Ni2PdN (R3m, No. 160)
functional: ML-DFT-r2SCAN
lowest bulk plasmon energy: 10.3 eV

RhPd3Si4 (P2_1/m, No. 11)
functional: ML-DFT-r2SCAN
lowest bulk plasmon energy: 19.9 eV

CaPrCo6AsP4 (P4/mmm, No. 123)
functional: ML-DFT-r2SCAN
lowest bulk plasmon energy: 18.4 eV

Zr6SnSi2 (P-62c, No. 190)
functional: ML-DFT-r2SCAN
lowest bulk plasmon energy: 16.8 eV

ScHf2NiSn2Au3 (Amm2, No. 38)
functional: ML-DFT-r2SCAN
lowest bulk plasmon energy: 14.1 eV

La6FePd5 (Cmmm, No. 65)
functional: ML-DFT-r2SCAN
lowest bulk plasmon energy: 10.5 eV

MoIr4Ga3 (I4/mmm, No. 139)
functional: ML-DFT-r2SCAN
lowest bulk plasmon energy: 21.1 eV

ZnYPd4 (F-43m, No. 216)
functional: ML-DFT-r2SCAN
lowest bulk plasmon energy: 8.8 eV

ZrOP (P4/nmm, No. 129)
functional: ML-DFT-r2SCAN
lowest bulk plasmon energy: 13.7 eV

Na2PdAu3Zn4 (P-4m2, No. 115)
functional: ML-DFT-r2SCAN
lowest bulk plasmon energy: 9.1 eV

Nb5Mo4Ga (P4/mmm, No. 123)
functional: ML-DFT-r2SCAN
lowest bulk plasmon energy: 14.9 eV

CaRuAs (P4/nmm, No. 129)
functional: ML-r2SCAN+rVV10
lowest bulk plasmon energy: 16.1 eV

Nb12ZnRh3 (Pmmm, No. 47)
functional: ML-DFT-r2SCAN
lowest bulk plasmon energy: 14.9 eV

Y2V3Os (P3m1, No. 156)
functional: ML-DFT-r2SCAN
lowest bulk plasmon energy: 12.0 eV

Sr2PtTb4Si2 (I4/mmm, No. 139)
functional: ML-DFT-r2SCAN
lowest bulk plasmon energy: 12.2 eV

Ta4NbRh5 (P4/mmm)
functional: ML-DFT-r2SCAN
lowest bulk plasmon energy: 12.4 eV